Values estimated by a neural network for known or invented materials (not simulated directly).

## amorphous Si84Al16 oxide
an ML model of a learned potential results
mass per unit volume: 2.24 g/cm^3

## melt-quenched amorphous Si₀.₅₃Y₀.₄₇OxNy (N/(N+O) = 0.38)
an ML model of a learned potential results
mass per unit volume: 4.07 g/cm^3

## amorphous Al62Si38 oxynitride with 10% N
an ML model of a learned potential results
mass per unit volume: 2.71 g/cm^3

## melt-quenched amorphous Al₀.₅₂Si₀.₄Sr₀.₀₈OxNy (N/(N+O) = 0.15)
an ML model of a learned potential results
mass per unit volume: 2.88 g/cm^3

## amorphous Si46Ta43Ti11 oxide
an ML model of a learned potential results
mass per unit volume: 4.33 g/cm^3

## melt-quenched amorphous Si₀.₄₅Al₀.₃₃La₀.₂₂O₁.₇₂₅
an ML model of a learned potential results
mass per unit volume: 3.43 g/cm^3

## melt-quenched amorphous Si₀.₈₉Y₀.₁₁OxNy (N/(N+O) = 0.4)
an ML model of a learned potential results
mass per unit volume: 2.94 g/cm^3

## melt-quenched amorphous As₅₀Se₃₆Si₁₄
an ML model of a learned potential results
mass per unit volume: 3.87 g/cm^3

## amorphous As71Al29 oxide
an ML model of a learned potential results
mass per unit volume: 3.28 g/cm^3

## amorphous Si36Se64
an ML model of a learned potential results
mass per unit volume: 3.00 g/cm^3

## melt-quenched amorphous La₀.₇₃Al₀.₁₇Si₀.₁O₁.₅₅
an ML model of a learned potential results
mass per unit volume: 5.42 g/cm^3

## melt-quenched amorphous Ga₇Se₈₂Te₁₁
an ML model of a learned potential results
mass per unit volume: 4.42 g/cm^3

## amorphous Si76Al18Ti6 oxide
an ML model of a learned potential results
mass per unit volume: 2.26 g/cm^3

## amorphous Ge26Se74
an ML model of a learned potential results
mass per unit volume: 3.88 g/cm^3

## melt-quenched amorphous Al₀.₆₇Si₀.₂₆Ta₀.₀₇O₁.₇
an ML model of a learned potential results
mass per unit volume: 3.15 g/cm^3

## melt-quenched amorphous S₈₁Si₁₉
an ML model of a learned potential results
mass per unit volume: 1.80 g/cm^3